Machine-learning estimates, not calculations

InGaZnO4 (P2/m), La on Zn's site next to interstitial F, an ordered alloy
functional: ML-estimated HSE06
remark: shallow levels aren't counted
charge-state transition level (+/0) referenced to the VBM: 0.53 eV

cubic BAs (F-43m), Nb on B's site next to a vacancy of B
functional: surrogate HSE06
remark: shallow levels aren't counted
charge-state transition level (−/2−) referenced to the VBM: 1.58 eV

corundum (Al2O3), complex formed by N at the O position and Be at the Al position
functional: estimated HSE06
remark: shallow levels aren't counted
charge-state transition level (−/2−) referenced to the VBM: 3.9 eV

zircon-type ZrSiO4, complex formed by Sr at the Si position and Na at the Zr position
functional: ML-predicted HSE06
remark: shallow levels aren't counted
charge-state transition level (−/3−) referenced to the VBM: 2.11 eV

HfSiO4 (I41/amd), Bi migration by the interstitial mechanism, zircon-type, charge +1
functional: ML-predicted r²SCAN
migration barrier: 0.43 eV

diamond-cubic Ge (Fd-3m), interstitial Be next to interstitial O
functional: surrogate HSE06
pair binding energy (E_F at midgap, energy released on pairing): 0.65 eV

rhombohedral LaAlO3, complex formed by interstitial vanadium and Ga at the O position
functional: ML-predicted HSE06
pair binding energy (Ga_{O}^× + vanadium_{i}^•• → (Ga_{O}-vanadium_{i})^••, energy released on pairing): 1.22 eV

monoclinic HfO2 (P21/c), Mn on Hf's site next to interstitial H
functional: ML-predicted HSE06
remark: shallow levels aren't counted
charge-state transition level (+/0) referenced to the VBM: 1.45 eV

zinc sulfide ZnS (F-43m, #216), W_{i} migration, zinc-blende, singly positive
functional: ML-estimated HSE06
migration barrier: 1.11 eV

Si, complex formed by interstitial Si and interstitial Li
functional: ML-predicted HSE06
pair binding energy (neutral defects, energy released on pairing): 1.2 eV

ordered Hf0.5Zr0.5O2 (Pc, #7), complex formed by Cu at the Hf position and B at the Hf position, atomically ordered alloy
functional: surrogate HSE06
remark: shallow levels aren't counted
charge-state transition level (+/0) referenced to the VBM: 0.79 eV

cobalt silicide CoSi2 (Fm-3m, #225), vacancy-assisted diffusion of substitutional Mn on Si sites, fluorite-type
functional: ML-predicted r²SCAN
migration barrier: 1.84 eV

3C-SiC (F-43m, #216), complex formed by interstitial Na and Bi at the C position
functional: surrogate HSE06
pair binding energy (Bi_{C}^× + Na_{i}^• → (Bi_{C}-Na_{i})^•, energy released on pairing): 0.38 eV

calcium fluoride CaF2 (Fm-3m, #225), Pd_{i} migration, fluorite-type, net charge 0
functional: surrogate r²SCAN
migration barrier: 0.72 eV

gallium nitride GaN, complex formed by interstitial Cl and Ge at the Ga position
functional: ML-estimated HSE06
pair binding energy (Ge_{Ga}^• + Cl_{i}′ → (Ge_{Ga}-Cl_{i})^×, energy released on pairing): 0.59 eV

aluminum nitride AlN, Ti_{i} migration, net charge +4
functional: ML-r²SCAN
migration barrier: 2.09 eV